1. orthorhombic copper(II) chromate (space group Cmcm, no. 63): ML-r²SCAN+U enthalpy of formation -1.34 eV/atom
2. LaOCl(001) [P4/nmm]/As$_{2}$Se$_{3}$(010) [P2$_{1}$/c] heterojunction: ML-r²SCAN+rVV10 with HSE06 band edges valence band offset of the film with respect to the substrate -2.17 eV
3. InAlAs (In fraction 0.9375)/AlGaSb (Al fraction 0.9375) interface grown on GaAs(001): ML-HSE06 with spin–orbit coupling (remark: this method failed a lab check) conduction band offset of the second layer with respect to the first layer 0.52 eV
4. monoclinic La$_{2}$Mg$_{4}$TaOsO$_{12}$ (space group P2$_{1}$/c, no. 14), point defect Zr$_{\mathrm{La}}$: ML-r²SCAN with HSE06 band edges (remark: further charges may be stable) (0/-) level relative to the valence band maximum 2.77 eV
5. orthorhombic Hf$_{2}$Ni$_{3}$Cu$_{3}$ (space group Pmmm, no. 47): ML-r2SCAN meta-GGA enthalpy of formation -0.27 eV/atom
6. Sr$_{0.5}$Ca$_{0.5}$Hf$_{0.5}$Sn$_{0.5}$O$_{3}$/CaSnO$_{3}$ interface grown on BiScO$_{3}$(001): an ML model of a dielectric-dependent hybrid with spin–orbit coupling (remark: this method failed a lab check) conduction band offset of the second layer with respect to the first layer -2.16 eV
7. amorphous Y43Ge29Al28 oxide: ML-r²SCAN with HSE06's shift (remark: a learned potential made the glass; this method failed a lab check) predicted Tauc gap 5.13 eV
8. triclinic AuW$_{7}$I$_{16}$ (space group P1, no. 1): ML-r²SCAN+rVV10 enthalpy of formation -0.15 eV/atom
9. triclinic Rb$_{2}$NaAmZn$_{2}$Se$_{2}$Cl$_{8}$ (space group P1, no. 1): ML-r²SCAN+rVV10 effective mass of electrons 16.3 m_0
10. kurgantaite SrCaB$_{5}$O$_{9}$Cl·H$_{2}$O: ML-r2SCAN meta-GGA static dielectric constant ε$_{0}$ 9.0
11. amorphous In$_{26}$Ge$_{6}$Hf$_{5.6}$O$_{62.3}$: ML-r²SCAN+rVV10 (remark: a learned potential made the glass) ρ 6.92 g cm⁻³
12. orthorhombic CaSnOSe (space group Pbcm, no. 57): ML-r²SCAN+rVV10 enthalpy of formation -1.85 eV/atom